Machine-learning estimates, not calculations

crystal	space group	case	functional	remark	result
wurtzite BeO	-	F_O-Y_Be	ML-predicted HSE06	-	pairing energy for F_O²⁻ + Y_Be¹⁻ ⇌ (F_O-Y_Be)³⁻ (positive means attraction) 4.15 eV
zinc-blende ZnS	-	W_Zn-Hᵢ	estimated HSE06	-	pairing energy for neutral defects (positive means attraction) 1.81 eV
BN	F-43m	Cl on N's site next to interstitial Li	estimated HSE06	shallow levels aren't counted	transition level (1+/1-) below Ec 0.07 eV
beta-Ga2O3	C2/m	Ga on O's site next to interstitial vanadium (V, which isn't a vacancy)	surrogate HSE06	shallow levels aren't counted	transition level (5+/3+) above Ev 1.84 eV
alpha-Al2O3	R-3c	Cl on O's site next to Sr on Al's site	ML-predicted HSE06	shallow levels aren't counted	transition level (0/2-) above Ev 8.08 eV
ZrO2	P42/nmc	La migration by the interstitial mechanism, tetragonal, charge +3	ML-r²SCAN	-	migration barrier 2.31 eV
diamond-cubic Ge	-	Ca_Ge-Lu_Ge	surrogate HSE06	-	pairing energy for Ca_Ge⁰ + Lu_Ge¹⁻ ⇌ (Ca_Ge-Lu_Ge)¹⁻ (positive means attraction) 0.94 eV
diamond-cubic Si	-	diffusion of interstitial tin, +1 charge state	estimated HSE06	-	migration barrier 1.14 eV